Estimates for ideal, clean interfaces

Q: What does estimated r²SCAN+rVV10 give for ZrTe2 (0001)/Zr5Si3 (0001)?
A: The work of separation W_sep is 1.7 J/m2.

Q: What does estimated r²SCAN+rVV10 give for Pt (110)/V3Sb (110)?
A: The work of separation W_sep is 7 J/m2.

Q: What does estimated r²SCAN+rVV10 give for MoB (001)/YRh2 (111)?
A: The work of separation W_sep is 3.6 J/m2.

Q: What does estimated r²SCAN+rVV10 give for ZrRu (110)/BaO (100) (remark: this method failed a lab check: work of separation)?
A: The work of separation W_sep is 1.3 J/m2.

Task: estimate the estimated r²SCAN+rVV10 result for Al(111) on O-ended PtCoO2(0001) (delafossite structure) (remark: this method has passed no lab check, and failed one on pairs that react).
Answer: work of separation W_sep 4.6 J/m2

Q: What does estimated r²SCAN+rVV10 give for Fe (110)/Ba2CaWO6 (001) (remark: this method failed a lab check: work of separation)?
A: The work of separation W_sep is 1.3 J/m2.

Task: estimate the estimated r²SCAN+rVV10 result for Y2C3 (100)/Bi2OS2 (001) (remark: this method failed a lab check: work of separation).
Answer: work of separation W_sep 1.9 J/m2

Task: estimate the estimated r²SCAN+rVV10 result for IrSi (010)/ZnGeAs2 (101) (remark: this method failed a lab check: work of separation).
Answer: work of separation W_sep 1.8 J/m2

Task: estimate the estimated r²SCAN+rVV10 result for LaMg3 (110)/LaPt2 (110).
Answer: work of separation W_sep 2.7 J/m2

Q: What does estimated r²SCAN+rVV10 give for Hf2S (10-10)/As2SO6 (001) (remark: this method failed a lab check: work of separation)?
A: The work of separation W_sep is 1.1 J/m2.

Q: What does estimated r²SCAN+rVV10 give for Zr2Ni (110)/Li3Sb (111) (remark: this method failed a lab check: work of separation)?
A: The work of separation W_sep is 1.5 J/m2.

Q: What does estimated r²SCAN+rVV10 give for CoGa (110)/TiAlN2 (001) [rock salt (100)]?
A: The work of separation W_sep is 2.6 J/m2.

Q: What does estimated r²SCAN+rVV10 give for Mo-terminated rhombohedral MoB2-type MoB2 (0001) covered by NiAl (110) (remark: this method has passed no lab check, and failed one on pairs that react)?
A: The work of separation W_sep is 4.2 J/m2.

Q: What does estimated r²SCAN+rVV10 give for ScB12 (111)/YIr2 (111)?
A: The work of separation W_sep is 5.6 J/m2.

Q: What does estimated r²SCAN+rVV10 give for LaB6 (111)/V2GaC (0001)?
A: The work of separation W_sep is 4 J/m2.

Task: estimate the estimated r²SCAN+rVV10 result for Ta-terminated TaN (0001) (tungsten carbide type) covered by Ir (001) (remark: this method has passed no lab check, and failed one on pairs that react).
Answer: work of separation W_sep 7 J/m2